Product: Cs2ZnSn2S6
ML-estimated fundamental band gap: 3.28 eV
Product: CsSm3Se5
ML-estimated fundamental band gap: 1.58 eV
Product: CsVMoO6
ML-estimated fundamental band gap: 2.71 eV
Product: K3AlBeSi2O8
ML-estimated volume per atom: 13.3 Å³/atom
Product: SmIrGe3
ML-estimated Debye temperature Θ_D: 283 K
Product: Lu0.99Ce0.01AlO3
ML-estimated thermal conductivity k: 10 W/(m K)
Product: Ag3Sn2
ML-estimated shear modulus G: 18.8 GPa
Product: Sr0.92Eu0.08Zn2P2
ML-estimated fundamental band gap: 1.73 eV